{"compound": "RbY3O5", "space_group": "Pnma, no. 62", "method": "ML-DFT (r2SCAN)", "ionic dielectric constant ε_ion": 10}
{"compound": "Fe8Se7O", "space_group": "P-1", "method": "ML-r²SCAN and r²SCAN+rVV10", "ionic dielectric constant ε_ion": 7}
{"compound": "ZnZrN2", "space_group": "I-42d, no. 122", "method": "ML-DFT (r2SCAN)", "ionic dielectric constant ε_ion": 7}
{"compound": "RaNd2MgSe5", "space_group": "I4/mcm, no. 140", "method": "ML-DFT (r2SCAN)", "ionic dielectric constant ε_ion": 13}
{"compound": "Mg6Al2HgSe4S6", "space_group": "Pm", "method": "ML-DFT (r2SCAN)", "ionic dielectric constant ε_ion": 4.2}
{"compound": "Ba2Cu2SiAg2SnS8", "space_group": "P1", "method": "ML-r²SCAN and r²SCAN+rVV10", "ionic dielectric constant ε_ion": 5}
{"compound": "BaPbS3", "space_group": "Pnma, no. 62", "method": "ML-DFT (r2SCAN)", "ionic dielectric constant ε_ion": 16}
{"compound": "Rb2CsInF6", "space_group": "P21/c, no. 14", "method": "ML-DFT (r2SCAN)", "ionic dielectric constant ε_ion": 5}
{"compound": "Ba4Hf3O10", "space_group": "Fmm2", "method": "ML-DFT (r2SCAN)", "ionic dielectric constant ε_ion": 26}
{"compound": "Mn3MoO6", "space_group": "Pca21, no. 29", "method": "ML-r²SCAN+U and HSE06", "ionic dielectric constant ε_ion": 20}
{"compound": "CaF2", "space_group": "Fm-3m", "method": "ML-DFT (r2SCAN)", "ionic dielectric constant ε_ion": 5}
{"compound": "KRb3Ge6Br16", "space_group": "P21/m, no. 11", "method": "ML-r²SCAN and r²SCAN+rVV10", "ionic dielectric constant ε_ion": 15}
{"compound": "lanthanum vanadite", "space_group": "P63/mmc, no. 194", "method": "ML-r²SCAN+U and HSE06", "ionic dielectric constant ε_ion": 33}
{"compound": "Li12GdBe2GeRuO13", "space_group": "P2/c, no. 13", "method": "ML-r²SCAN and HSE06", "ionic dielectric constant ε_ion": 8}
{"compound": "ScCoO3", "space_group": "Cmcm, no. 63", "method": "ML-r²SCAN+U and HSE06", "ionic dielectric constant ε_ion": 10}
{"compound": "PtSnSe4", "space_group": "P2/m, no. 10", "method": "ML-DFT (r2SCAN)", "ionic dielectric constant ε_ion": 4.2}
{"compound": "CuAs2O7", "space_group": "Cmcm", "method": "ML-r²SCAN+U", "ionic dielectric constant ε_ion": 8}
{"compound": "Bi4Sb2S9", "space_group": "C2/c", "method": "ML-r²SCAN and r²SCAN+rVV10", "ionic dielectric constant ε_ion": 24}
{"compound": "Sr2Mn(OH)6", "space_group": "Amm2", "method": "ML-r²SCAN+U and HSE06", "ionic dielectric constant ε_ion": 10}
{"compound": "Dy2TeSe3O11", "space_group": "I4, no. 79", "method": "ML-r²SCAN and HSE06", "ionic dielectric constant ε_ion": 8}
{"compound": "CaPdCl4", "space_group": "I4/mcm, no. 140", "method": "ML-DFT (r2SCAN)", "ionic dielectric constant ε_ion": 2.9}
{"compound": "Rh3O2(BO3)", "space_group": "Pbam, no. 55", "method": "ML-r²SCAN+U and HSE06", "ionic dielectric constant ε_ion": 2.9}
{"compound": "ZnHfP2", "space_group": "I-42d", "method": "ML-DFT (r2SCAN)", "ionic dielectric constant ε_ion": 4.0}
{"compound": "Ca2ZnAs2", "space_group": "Cmc21", "method": "ML-r²SCAN and r²SCAN+rVV10", "ionic dielectric constant ε_ion": 7}
{"compound": "Cr3Sn6Se2SO18", "space_group": "P21, no. 4", "method": "ML-r²SCAN+U and HSE06", "ionic dielectric constant ε_ion": 7}
{"compound": "ZnHfN2", "space_group": "I-42d, no. 122", "method": "ML-DFT (r2SCAN)", "ionic dielectric constant ε_ion": 6}
{"compound": "Sr3Bi2TeO9", "space_group": "P-3c1, no. 165", "method": "ML-DFT (r2SCAN)", "ionic dielectric constant ε_ion": 21}
{"compound": "K5CdReS2O13", "space_group": "P-42m, no. 111", "method": "ML-DFT (r2SCAN)", "ionic dielectric constant ε_ion": 5}
{"compound": "Na4HgP2", "space_group": "R-3m, no. 166", "method": "ML-r²SCAN and r²SCAN+rVV10", "ionic dielectric constant ε_ion": 3.4}
{"compound": "thallium(I) arsenate", "space_group": "P63, no. 173", "method": "ML-DFT (r2SCAN)", "ionic dielectric constant ε_ion": 8}
{"compound": "SrGe2O5", "space_group": "C2/c, no. 15", "method": "ML-DFT (r2SCAN)", "ionic dielectric constant ε_ion": 8}
{"compound": "MnBiH12C16N7", "space_group": "Cm", "method": "ML-r²SCAN+rVV10 and HSE06", "ionic dielectric constant ε_ion": 1.0}